Estimates for ideal, clean interfaces

ML-r2SCAN+rVV10 run on cubic yttrium dihydride (110)/413 MAX phase AlTi₄N₃(0001) junction finished: work of separation = 1.99 J m-2
ML-r2SCAN+rVV10 run on Fm-3m Ir2P(111) on Im-3m Fe(111) finished: work of separation = 4.9 J m-2
ML-r2SCAN+rVV10 run on tetragonal niobium tetratelluride (110)/monoclinic Pt₅Se₄(001) junction finished: work of separation = 0.53 J m-2
ML-r2SCAN+rVV10 run on copper(001) coating on zirconium monosilicide (210) (remark: this method has passed no lab check, and failed one on pairs that react) finished: work of separation = 3.04 J m-2
ML-r2SCAN+rVV10 run on hexagonal vanadium aluminum carbide (0001)/hexagonal Nb₅N₆(0001) junction finished: work of separation = 2.24 J m-2
ML-r2SCAN+rVV10 run on beryllium(0001) coating on niobium monoboride (010) (remark: this method has passed no lab check, and failed one on pairs that react) finished: work of separation = 4 J m-2
ML-r2SCAN+rVV10 run on tetragonal CoPt(001)/cubic strontium oxide (100) junction (remark: this method failed a lab check: work of separation) finished: work of separation = 0.81 J m-2
ML-r2SCAN+rVV10 run on hexagonal ruthenium(0001)/cubic rhodium silicide (100) junction finished: work of separation = 4.14 J m-2
ML-r2SCAN+rVV10 run on hexagonal ruthenium(0001)/D8m pentavanadium trisilicide (100) junction finished: work of separation = 5.28 J m-2
ML-r2SCAN+rVV10 run on Au(001) on Mo2C(111) (ζ-Fe2N structure) (remark: this method has passed no lab check, and failed one on pairs that react) finished: work of separation = 2.99 J m-2
ML-r2SCAN+rVV10 run on orthorhombic cobalt monoboride (210)/α-Al(100) junction finished: work of separation = 3.38 J m-2
ML-r2SCAN+rVV10 run on cobalt(0001) coating on yttrium monosilicide (010) (remark: this method has passed no lab check, and failed one on pairs that react) finished: work of separation = 2.71 J m-2
ML-r2SCAN+rVV10 run on I-43m Li3NbO4(110) on I41/amd ThCl4(101) finished: work of separation = 0.78 J m-2
ML-r2SCAN+rVV10 run on face-centered cubic silver(110)/anti-ThCr2Si2-type La₂BiO₂(101) junction finished: work of separation = 1.22 J m-2
ML-r2SCAN+rVV10 run on cubic Cu₃Au(100)/orthorhombic LaRh(010) junction finished: work of separation = 2.4 J m-2
ML-r2SCAN+rVV10 run on cubic scandium trialuminide (100)/α-Pt₂Si(101) junction finished: work of separation = 3.17 J m-2